Properties predicted by machine learning for possibly hypothetical materials

Task: estimate the ML-r2SCAN meta-GGA result for Ba$_{3}$Ca$_{6}$Al$_{23}$Ga$_{6}$Ag in No. 55.
Answer: DOS at E$_{F}$ 0.272 per eV per atom